Q: What does ML-r2SCAN+rVV10 give for CsLaSnSe3 (P21/m)?
A: The conduction-band effective mass is 0.49 m₀.

Q: What does ML-r2SCAN+U give for rhombohedral BiRh₃(NO₃)₄ (R32)?
A: The conduction-band effective mass is 3.2 m₀.